ML-DFT (r2SCAN) gives GaCu<sub>3</sub>Au<sub>4</sub> in No. 139 a N(E<sub>F</sub>) with SOC of 0.28 per eV per atom.